Machine-learning estimates, not calculations

When a Ca–N defect pair (Ca_Al–Nᵢ) in corundum (Al₂O₃) is calculated with ML-HSE06, the pairing energy (> 0 is attractive) for (Ca_Al–Nᵢ)⁻ from Ca_Al⁻ + Nᵢ⁰ is 0.31 eV.

We ran ML-estimated r2SCAN on Snᵢ diffusion in In₂O₃ in Ia-3, #206 (bixbyite, q = 0) and found that its migration barrier is 1.4 eV.

We ran ML-HSE06 on a P–vacancy defect pair (P_O–V_Hf) in ferroelectric orthorhombic HfO₂ (remark: shallow levels aren't counted) and found that its (-/3-) transition level above the valence band is 3.48 eV.

We ran ML-HSE06 on Fe on Ga's site next to interstitial Be in beta-Ga2O3 in C2/m and found that its pairing energy (> 0 is attractive) for (Fe_Ga–Beᵢ)⁺ from Fe_Ga⁻ + Beᵢ²⁺ is 1.34 eV.

We ran surrogate HSE06 on a Mg–Si defect pair (Mg_Y–Si_Y) in cubic Y₂O₃ (remark: shallow levels aren't counted) and found that its (+/0) donor level above the valence band is 1.13 eV.

We ran ML-estimated HSE06 on Ga on As's site next to N on As's site in zinc-blende AlAs in F-43m (remark: shallow levels aren't counted) and found that its (+/0) donor level below the conduction band is 1.82 eV.

We ran ML-r2SCAN on migration of the Co_N–V_N pair in TiN and found that its migration barrier is 3.43 eV.

When a B–Ca defect pair (B_Mg–Ca_Mg) in MgO is calculated with ML-estimated HSE06, the pairing energy (> 0 is attractive) for (B_Mg–Ca_Mg)²⁺ from B_Mg⁺ + Ca_Mg⁺ is 0.51 eV.

When a Be–H defect pair (Be_Ga–Hᵢ) in GaN is calculated with ML-estimated HSE06, the pairing energy (> 0 is attractive) for neutral pair from neutral constituents is 4.43 eV.

We ran ML-estimated HSE06 on a N–Na defect pair (Nᵢ–Naᵢ) in alpha-quartz SiO₂ in P3₂21, #154 (remark: shallow levels aren't counted) and found that its (0/2-) transition level above the valence band is 7.56 eV.

When Teᵢ diffusion in ZnSe (q = 0) is calculated with ML-r2SCAN, the migration barrier is 0.67 eV.

When a Mo–Sn defect pair (Mo_Ga–Sn_Ga) in GaAs is calculated with surrogate HSE06 (remark: shallow levels aren't counted), the (+/0) donor level above the valence band is 0.91 eV.

We ran ML-HSE06 on Hfᵢ diffusion in AlN (q = +4) and found that its migration barrier is 1.86 eV.

When a Ca–Si defect pair (Ca_B–Si_B) in h-BN is calculated with ML-estimated HSE06 (remark: shallow levels aren't counted), the (+/0) donor level above the valence band is 1.37 eV.

We ran estimated r2SCAN on migration of the Hf_Zn–V_Zn pair in ZnS in F-43m, #216 (zinc-blende, q = 0) and found that its migration barrier is 1.57 eV.

When a Mg–Li defect pair (Mg_Sn–Liᵢ) in tetragonal SnO is calculated with ML-HSE06, the pairing energy (> 0 is attractive) for n-type limit, E_F = E_c is 0.7 eV.